Properties predicted by machine learning for materials that may not exist:

tetragonal CaPr2S2O10 in I4_1/a
functional: ML-DFT-r2SCAN
static dielectric constant: 12.0

orthorhombic yttrium metaborate in Ibam, As_O
functional: ML-r²SCAN with HSE06 band edges
remark: further charges may be stable
transition level above valence band (0/-1): 3.60 eV

YAlO3(001) with an Os(0001) overlayer
functional: ML-r²SCAN+rVV10 with HSE06 band edges
electron barrier: 3.67 eV

Dy2O3/4H-SiC interface
functional: ML-r²SCAN with hybrid band edges
remark: a learned potential made the glass; this method failed a lab check; 4f levels left out
electron barrier: -0.31 eV

orthorhombic cadmium(II) sulfate in Pmn2_1, (230)-oriented surface
functional: ML-DFT-r2SCAN
ionization potential: 7.89 eV

tetragonal elemental tin in I4_1/amd, isolated Te solute atom
functional: ML-DFT-r2SCAN
heat of solution from its element: -0.13 eV

film of PdTe on Si(111), with interfacial N
functional: ML-r²SCAN with HSE06 band edges
remark: this method failed a lab check
electron barrier: 0.62 eV

amorphous Ge–Si–S (26 at.% Ge, 6 at.% Si and 68 at.% S)
functional: ML-r²SCAN+D3
remark: a learned potential made the glass
formation energy: -0.32 eV/atom

ML ZrS3/NiSi2(111) interface
functional: ML-r²SCAN+rVV10 with HSE06 band edges
remark: this method failed a lab check
electron barrier: 0.12 eV

Ni9Ag2Sb in P4/mmm
functional: ML-DFT-r2SCAN
formation energy: 0.11 eV per atom

orthorhombic Tb2MgS4 in Cmc2_1, Mg_S
functional: ML-DFT-HSE06
remark: further charges may be stable; 4f levels left out
transition level above valence band (+1/0): 2.17 eV

amorphous YPSiOx (Y:P:Si = 49:28:23)
functional: ML-r²SCAN+rVV10
remark: a learned potential made the glass
Young's modulus: 84 GPa

rhombohedral InGeO in R-3m
functional: ML-r²SCAN+rVV10
remark: without LO-TO splitting
highest zone-center phonon frequency: 464 cm⁻¹

monoclinic Mg7Sc4Ag9Rh3 in P2/m
functional: ML-DFT-r2SCAN
plasma frequency: 4.00 eV

Ti0.6Lu0.4O1.8/GaN interface
functional: ML-r²SCAN with hybrid band edges
remark: a learned potential made the glass; this method failed a lab check
electron barrier: 0.90 eV

Mg3Pt on a HfO2 substrate
functional: ML-DFT-r2SCAN
remark: a learned potential made the glass
unrelaxed work of separation: 2.01 J/m²

monoclinic Sr3W2S9 in C2/c, La_Sr
functional: ML-r²SCAN with HSE06 band edges
remark: further charges may be stable
transition level above valence band (+1/0): 1.72 eV

monoclinic AlBi2AuSe2S3 in C2
functional: ML-r²SCAN+rVV10
mean electron effective mass: 0.37 electron masses

amorphous Zr–W–Ga (61 at.% Zr, 25 at.% W and 14 at.% Ga)
functional: ML-DFT-r2SCAN
remark: a learned potential made the glass; the modulus is about 15% above a fully relaxed glass's
Young's modulus: 94 GPa

hexagonal CoFe6Ge6 in P6/mmm, Fe_Co + Co_Fe antisite pair, charge: 0
functional: ML-DFT-r2SCAN
energy to exchange two nearby atoms: 0.42 eV

amorphous SnZnInMgOx (Sn:Zn:In:Mg = 54:19:17:10)
functional: ML-r²SCAN+rVV10
remark: a learned potential made the glass
Young's modulus: 121 GPa

amorphous Sn–Ge–Te (12 at.% Sn, 36 at.% Ge and 52 at.% Te)
functional: ML-r²SCAN with HSE06's shift
remark: a learned potential made the glass; this method failed a lab check
estimated Tauc gap: 0.32 eV

cubic Ba5Mg7Ga6Rh12 in Pm-3m
functional: ML-DFT-r2SCAN
plasma frequency: 2.59 eV

PbSnO3/LaSc0.75In0.25O3 on SrTiO3(001)
functional: an ML model of a dielectric-dependent hybrid+SOC
remark: this method failed a lab check
electron barrier from the first layer into the second: 2.84 eV